Estimated by a model fitted to DFT

With ML-estimated HSE06, we obtain for P migration by the interstitial mechanism in In2O3 (space group Ia-3) (bixbyite, charge +3) a migration barrier of 1.66 eV.

With estimated HSE06, we obtain for interstitial vanadium diffusion in zinc-blende CdTe (+1 charge state) a migration barrier of 0.75 eV.

Calculations on Mn_{i} diffusion in rutile SnO2 (+4 charge state) with ML-estimated r2SCAN yield a migration barrier of 1.16 eV.

Calculations on Pt migration by the vacancy mechanism in Ag (space group Fm-3m) (fcc, on Ag's site, paired with a vacancy of Ag) with estimated r2SCAN yield a migration barrier of 0.87 eV.

Calculations on Fe_{i} diffusion in wurtzite ZnO (+3 charge state) with ML-estimated HSE06 yield a migration barrier of 0.92 eV.

Calculations on Re migration by the interstitial mechanism in Si (space group Fd-3m) (diamond-cubic, charge +2) with surrogate r2SCAN yield a migration barrier of 1.58 eV.

Calculations on vanadium migration by the interstitial mechanism in SiC (space group P63mc) (4H, charge +2) with ML-r2SCAN yield a migration barrier of 2.87 eV.

With ML-r2SCAN, we obtain for Lu_{i} diffusion in rhombohedral TaLiO3 (+3 charge state) a migration barrier of 3.09 eV.

With ML-estimated r2SCAN, we obtain for vacancy-assisted diffusion of substitutional Cu on C sites in rock-salt TaC a migration barrier of 3.89 eV.

With surrogate r2SCAN, we obtain for Au_{i} diffusion in zinc-blende ZnSe (+1 charge state) a migration barrier of 0.45 eV.

Calculations on Cd migration by the vacancy mechanism in BAs (space group F-43m) (zinc-blende, on B's site, paired with a vacancy of B, charge +2) with ML-predicted r2SCAN yield a migration barrier of 3.23 eV.

Calculations on Pd_{i} diffusion in bixbyite Y2O3 (+4 charge state) with ML-predicted r2SCAN yield a migration barrier of 1.81 eV.